a-HfO2–CrRu interface by ML-r2SCAN (remark: a learned potential made the glass; this method failed a lab check) => gate electrode EWF 4.12 eV
crystalline Ta3NbN4 on amorphous HfO2 by ML-r2SCAN (remark: a learned potential made the glass; this method failed a lab check) => gate electrode EWF 4.62 eV